Estimates for ideal, clean interfaces

Crystal  Method  Remark  Result
YNi2(111) (Fd-3m)/YB6(111) (Pm-3m) stack  ML-predicted r²SCAN+rVV10  -  separation work 2.6 J/m2
PtIn2(111) (Fm-3m)/PdTe(10-11) (P63/mmc) stack  ML-predicted r²SCAN+rVV10  -  separation work 1.5 J/m2
V2AlC(0001) (P63/mmc)/LaRh(010) (Cmcm) stack  ML-predicted r²SCAN+rVV10  -  separation work 2.8 J/m2
Fm-3m PbSe(100) on F-43m CdS(110)  ML-predicted r²SCAN+rVV10  -  separation work 0.4 J/m2
Im-3m V(110) on P63/mmc SrIn2P2(10-10)  ML-predicted r²SCAN+rVV10  this method failed a lab check: work of separation  separation work 2 J/m2
F-43m InP(110) on R3m BaTiO3(11-20)  ML-predicted r²SCAN+rVV10  -  separation work 1.1 J/m2
RuAl(110) (Pm-3m)/TiTc(110) (Pm-3m) stack  ML-predicted r²SCAN+rVV10  -  separation work 5.6 J/m2
YMg(100) (Pm-3m)/RuB2(110) (Pmmn) stack  ML-predicted r²SCAN+rVV10  -  separation work 3.4 J/m2
Fd-3m PrMg2(100) on P-4m2 InGaAs2(001) [zincblende (100)]  ML-predicted r²SCAN+rVV10  this method failed a lab check: work of separation  separation work 2.5 J/m2
Cmcm AgCuS(100) on Fm-3m AgBr(111)  ML-predicted r²SCAN+rVV10  -  separation work 0.5 J/m2
Pt3Sn(111) on a ThO2(111) substrate  ML-predicted r²SCAN+rVV10  this method failed a lab check: a work of adhesion's change between two substrates  ideal work of separation (W_sep) 1 J/m2
MgB2(10-11) (P6/mmm)/NbSe3(001) (P21/m) stack  ML-predicted r²SCAN+rVV10  -  separation work 1.2 J/m2
MgI2(0001) (P-3m1)/K2HgO2(110) (I4/mmm) stack  ML-predicted r²SCAN+rVV10  -  separation work 0.2 J/m2
I4/mcm CoSn2(100) on F-43m ZnSe(110)  ML-predicted r²SCAN+rVV10  this method failed a lab check: work of separation  separation work 0.5 J/m2
Pd3P2S8(0001) (P-3m1)/CoF2(100) (P42/mnm) stack  ML-predicted r²SCAN+rVV10  -  separation work 0.1 J/m2
LaNbO4(110) (C2/c)/Ca2ZnN2(110) (I4/mmm) stack  ML-predicted r²SCAN+rVV10  -  separation work 1 J/m2
W(110) (Im-3m)/RuO2(110) (P42/mnm) stack  ML-predicted r²SCAN+rVV10  -  separation work 4.1 J/m2
YIr2(100) (Fd-3m)/YP(100) (Fm-3m) stack  ML-predicted r²SCAN+rVV10  -  separation work 2.2 J/m2
BaF2(111) (Fm-3m)/Rb2S3(110) (Cmc21) stack  ML-predicted r²SCAN+rVV10  -  separation work 0.3 J/m2
Mg(0001) on a Ta2C(0001) substrate  ML-predicted r²SCAN+rVV10  this method has passed no lab check, and failed one on pairs that react  ideal work of separation (W_sep) 3.1 J/m2
K(110) (Im-3m)/Pt5Se4(001) (P21/c) stack  ML-predicted r²SCAN+rVV10  -  separation work 1.3 J/m2
Im-3m Mo(100) on Pbca HfO2(010)  ML-predicted r²SCAN+rVV10  this method failed a lab check: work of separation  separation work 2.5 J/m2
Pd(001) on WSi2(110) (molybdenum disilicide structure)  ML-predicted r²SCAN+rVV10  this method has passed no lab check, and failed one on pairs that react  ideal work of separation (W_sep) 4.4 J/m2
Cu2HgSiSe4(010) (Pmn21)/Nd2O2S(0001) (P-3m1) stack  ML-predicted r²SCAN+rVV10  -  separation work 0.7 J/m2